Surrogate-model predictions

- rutile TiO2 (P42/mnm), Cl–Mg defect pair (Cl(O)–Mg(Ti)): estimated hybrid DFT (HSE06) (remark: shallow levels aren't counted) (-/+) CTL above the VBM 0.59 eV
- beta-Si3N4 (P63/m), As–Na defect pair (As(N)–Na(Si)): surrogate hybrid DFT (HSE06) (remark: shallow levels aren't counted) (0/+) CTL above the VBM 1.5 eV
- α-quartz SiO2 (P3221), interstitial C next to interstitial K: surrogate hybrid DFT (HSE06) (remark: shallow levels aren't counted) (2+/3+) CTL above the VBM 1.22 eV
- wurtzite GaN (P63mc), Sr on Ga's site next to interstitial Fe: estimated hybrid DFT (HSE06) (remark: shallow levels aren't counted) (0/+) CTL above the VBM 1.51 eV
- 3C-SiC (F-43m), Bi on C's site next to interstitial Li: ML-predicted hybrid DFT (HSE06) (remark: shallow levels aren't counted) (0/+) CTL above the VBM 2.21 eV
- monoclinic HfO2 (P21/c), Ag on Hf's site next to W on Hf's site: ML-estimated hybrid DFT (HSE06) (remark: shallow levels aren't counted) (+/2+) CTL above the VBM 0.46 eV
- rutile GeO2 (P42/mnm), As–Mo defect pair (As(Ge)–Mo(Ge)): surrogate hybrid DFT (HSE06) (remark: shallow levels aren't counted) (0/+) CTL above the VBM 3.44 eV
- rutile SnO2 (P42/mnm), Si–Cl defect pair (Si(Sn)–Cl(i)): surrogate hybrid DFT (HSE06) (remark: shallow levels aren't counted) (2+/3+) CTL above the VBM 0.17 eV
- monoclinic ZrO2 (P21/c), Hf–Cr defect pair (Hf(Zr)–Cr(i)): estimated hybrid DFT (HSE06) (remark: shallow levels aren't counted) (2-/-) CTL above the VBM 5.18 eV
- cubic BAs, Mo–Cl defect pair (Mo(B)–Cl(i)): ML-predicted hybrid DFT (HSE06) (remark: shallow levels aren't counted) (-/0) CTL above the VBM 1.57 eV
- theta-Al2O3 (C2/m), Ag on Al's site next to Mg on Al's site: ML-estimated hybrid DFT (HSE06) (remark: shallow levels aren't counted) (0/+) CTL above the VBM 0.36 eV
- cubic CeO2, K–P defect pair (K(Ce)–P(O)): ML-predicted hybrid DFT (HSE06) (remark: shallow levels aren't counted) (4+/6+) CTL above the VBM 0.53 eV